Estimates, from a fitted model

For each compound: ML-estimated highest phonon frequency [cm⁻¹]; ML-estimated formation enthalpy [eV/atom]; ML-estimated modulus of compression [GPa]; ML-estimated T_m [K]; ML-estimated Debye θ [kelvins]
Rb2AgPSe4, 456 -0.73 19 840 150
GeNCl, 879 -0.55 33 880 300
CoH3CO5, 3571 -1.23 50 730 440
LiLu3, 229 -0.05 40 1200 170
Li2MnH9, 2025 -0.09 24 520 540
Rb3AsSe3, 247 -1.06 14 850 140
K6HgSe4, 189 -1.18 21 1100 170
Pr3Ta10Ti2OsC13, 742 -0.69 220 2800 430
Er2Zr2O7, 786 -3.84 170 2500 510
Ba2As3O9 (#1), 940 -2.15 58 1300 330
KBa2GeO4F, 765 -2.84 64 1700 310
EuO2, 522 -2.91 170 2100 390
Ge0.74Nb0.0021V0.2079O2, 1027 -2.01 78 1300 460
CaCeAsO, 438 -2.54 71 2100 310
Sr0.99Ba0.01O, 256 -3.06 90 2700 420
NaY(NH2)4, 3338 -0.52 28 670 400